These calculated values have been blurred a little, so none is exact

* monoclinic ZrO2 (space group P21/c), yttrium atom occupying a zirconium site beside nitrogen replacing an oxygen atom: approximate HSE06 E(+3/+1) − E_VBM 1.32 eV
* monoclinic HfO2, Ca on Hf's site next to Lu on Hf's site: approximate HSE06 (remark: the host may rearrange around Ca_Hf–Lu_Hf(0); the host may rearrange around Ca_Hf–Lu_Hf(-1)) ε(0/-1) − E_V 1.57 eV